{"compound": "SiCo5Au4", "space_group": "P4/mmm", "system": "(110) facet", "method": "ML-RPBE", "Ead of H using RPBE [eV]": -0.24}